Surrogate-model predictions for materials that may not exist:

Sc5Rh2Ge in I4/mcm by ML-DFT (r2SCAN) → estimated E_gap 0.00 eV
trigonal AgZnInF6 (silver zinc indium fluoride) in P-31c by ML-r²SCAN+U (remark: without LO-TO splitting) → highest Γ-point phonon frequency 485 cm^-1
tetragonal ordered Mg0.25Cd0.75S in I-42m by ML-r²SCAN+rVV10 → hole mass 1.09 mₑ
orthorhombic Cs3LuAs2 (cesium lutetium arsenide) in Ibam, (010) facet by ML-r²SCAN+rVV10 → ionization potential 1.67 eV
orthorhombic Sc-Ti-Mo-Ir compound ScTi4Mo4Ir7 in Fmmm, (111) facet by ML-DFT (r2SCAN) → E_ads(C) from r2SCAN 1.13 eV
orthorhombic Y3Zn3N (yttrium zinc nitride) in Immm, (103) facet by ML-DFT (r2SCAN) → E_ads(H) from r2SCAN -0.93 eV
amorphous B51Si49 oxynitride with 22% N by ML-DFT (r2SCAN) (remark: a learned potential made the glass) → ε(0) 4.15
a-Ge14Sb6Te39Se41 by ML-DFT (r2SCAN) (remark: a learned potential made the glass) → ε(0) 18.5
2L-CoO by ML-r²SCAN+rVV10 (remark: this method failed a lab check) → energy per unit area required to separate the layers 0.466 J m⁻²
orthorhombic Ac3Hf2Se3O4 in Cmmm by ML-DFT (r2SCAN) → shear modulus μ 45.6 GPa
2L-Zr5P2Te4 by ML-r²SCAN+rVV10 (remark: this method failed a lab check) → energy per unit area required to separate the layers 0.381 J m⁻²
orthorhombic ordered CdTe0.75S0.25 in Pmn2_1, praseodymium on the cadmium site by ML-hybrid DFT (HSE06) (remark: further charges may be stable; 4f levels left out) → (1+/0) level relative to the valence band maximum 1.60 eV
orthorhombic Ru2Ge3, aluminum on the germanium site by ML-hybrid DFT (HSE06) (remark: further charges may be stable) → (0/1−) level relative to the valence band maximum 0.00 eV
monoclinic CsLiWO4 (caesium lithium tungstate) in P2_1/c by ML-DFT (r2SCAN) → total (electronic + ionic) dielectric constant 6.01
trigonal BaMgRu2O8 (barium magnesium ruthenium oxide) in P-3 by ML-DFT (r2SCAN) → electronic part of the relative permittivity (εel) 3.79
triclinic Li3Sb3SeO12 in P1 by ML-DFT (r2SCAN) → total (electronic + ionic) dielectric constant 12.9